Estimated by a model fitted to DFT

wurtzite AlN, C substituting for N next to Cl occupying one N site
functional: ML-HSE06
remark: shallow levels aren't counted
position of the +1/-1 level above the VBM: 5.23 eV

monoclinic HfO2, Te on O's site next to interstitial Be
functional: ML-estimated HSE06
binding energy associated with Te_O(0) + Be_i(0) → Te_O–Be_i(0): 0.72 eV

HfZrO4 in Pc, Al on Hf's site next to interstitial Cu, an ordered alloy
functional: ML-estimated HSE06
binding energy associated with Al_Hf(0) + Cu_i(+2) → Al_Hf–Cu_i(+2): 1.09 eV

β-Ga2O3, Mo at a Ga site next to Y at a Ga site
functional: estimated HSE06
charge-neutral pair binding energy: 0.07 eV

ZrSiO4 in I41/amd, C on O's site next to interstitial vanadium (V, which isn't a vacancy)
functional: surrogate HSE06
remark: shallow levels aren't counted
(0/1-) defect level below the bottom of the conduction band: 1.77 eV

hafnon, HfSiO4, first-neighbour pair formed by the Al-on-Si substitution and substitutional Nb on the Si site
functional: surrogate HSE06
remark: shallow levels aren't counted
transition level above valence band (-1/-2): 5.88 eV

rutile SnO2 in P42/mnm, nearest-neighbor pair of a Be interstitial and a V_O vacancy
functional: ML-predicted HSE06
E_B (neutral): 0.55 eV

theta-Al2O3, Ge replacing an Al atom paired with Ti replacing an Al atom
functional: estimated HSE06
remark: shallow levels aren't counted
ε(-1/-2) referenced to the valence band edge: 6.25 eV

wurtzite GaN, Li on Ga's site next to a vacancy of Ga
functional: surrogate HSE06
binding energy (positive if they attract) (Li_Ga(-1) + v_Ga(0) → Li_Ga–v_Ga(-1)): 1.17 eV

zinc-blende BAs, Sc substituting for B as a nearest neighbour of Si occupying one B site
functional: ML-predicted HSE06
pair binding energy for a Fermi level at the conduction band's bottom: 0.02 eV

rhombohedral LaAlO3 in R-3c, Cu_Al-Ge_La pair
functional: ML-predicted HSE06
binding energy (positive if they attract) (Cu_Al(+1) + Ge_La(+1) → Cu_Al–Ge_La(+2)): 0.49 eV

silicon, B on Si's site next to interstitial Li
functional: ML-HSE06
association energy for B_Si(-1) + Li_i(+1) → B_Si–Li_i(0): 0.34 eV

4H-SiC, single B atom replacing Si next to the Ag_Si substitutional defect
functional: estimated HSE06
remark: shallow levels aren't counted
transition level above valence band (-3/-4): 3.06 eV

ZB GaAs, O_i defect next to substitutional P on the As site
functional: surrogate HSE06
fixed-charge binding energy (q = 0): 0.4 eV

β-Si3N4, Mg on Si's site next to interstitial K
functional: ML-HSE06
remark: shallow levels aren't counted
ε(0/-1) above the valence band maximum: 0.91 eV

germanium, Hf_Ge-V_Ge pair in the 0 charge state
functional: ML-estimated r2SCAN
rate-limiting migration barrier: 1.77 eV